Machine-learning estimates, not calculations

## rutile TiO2, Mg_Ti substitutional defect and Nb substituting for Ti side by side
ML-HSE06 results
binding energy (positive if they attract) (Mg_Ti(-2) + Nb_Ti(0) → Mg_Ti–Nb_Ti(-2)): 0.05 eV

## wurtzite GaN (space group P63mc), interstitial Be beside Si on the Ga site
surrogate HSE06 results
pair binding energy at total charge +3: -0.97 eV

## β-Si3N4 (space group P63/m), Cd substituting for Si paired with a Ge atom occupying a Si site
ML-estimated HSE06 results
pair binding energy at total charge -4: -1.4 eV

## theta-Al2O3, Ge_Al substitutional defect paired with N on the O sublattice at nearest-neighbour distance
estimated HSE06 results
fixed-charge binding energy (q = +1): 0.3 eV

## 4H-SiC, germanium at a carbon site beside beryllium on the silicon site
surrogate HSE06 results
pair binding energy at total charge +2: 2.58 eV

## beta-Ga2O3 (space group C2/m), W on Ga's site next to a vacancy of O
surrogate HSE06 results
reaction energy gain for W_Ga(+1) + v_O(0) → W_Ga–v_O(+1): 0.29 eV

## rutile SnO$_2$, pair made of a Zr-on-Sn substitution and interstitial vanadium
ML-hybrid DFT (HSE06) results
binding energy (positive if they attract) (Zr_Sn(0) + vanadium_i(+3) → Zr_Sn–vanadium_i(+3)): 0.33 eV

## cubic In2O3, Zn occupying one In site and As substituting for In on neighbouring sites
estimated HSE06 results
binding energy associated with As_In(+2) + Zn_In(-1) → As_In–Zn_In(+1): 1.04 eV

## silicon, Mn_Si-O_Si pair
ML-HSE06 results
binding energy of the pair in charge state 0: 1.7 eV

## α-quartz SiO2, P occupying one Si site as a nearest neighbour of the Nb_Si substitutional defect
ML-HSE06 results
binding energy for all-neutral constituents: 2.23 eV

## HfZrO4 (space group Pc), Te at a site normally held by O in the first coordination shell of a single Na atom replacing Hf, an ordered alloy
ML-estimated HSE06 results
complex binding energy for total charge +3: 4.17 eV

## rutile GeO2 (space group P42/mnm), nearest-neighbour configuration of one H atom in an interstitial position and S on the O sublattice
ML-predicted HSE06 results
binding energy (positive if they attract) (between neutral defects): 0.15 eV

## wurtzite AlN, Sc on Al's site next to Ta on Al's site
ML-predicted HSE06 results
binding energy (positive if they attract) (between neutral defects): 0.42 eV

## A-type La2O3, Zn on La's site next to interstitial Fe
ML-HSE06 results
binding energy, neutral complex from neutral partners: 3.54 eV

## InGaZnO4 (space group P2/m), As replacing a Zn atom next to substitutional W on the In sublattice, an ordered alloy
ML-estimated HSE06 results
defect-pair binding energy for As_Zn(+3) + W_In(+3) → As_Zn–W_In(+6): -2.08 eV

## m-HfO2, Sc on Hf's site next to Te on O's site
ML-predicted HSE06 results
binding energy for E_F pinned at the conduction band's bottom: 0.23 eV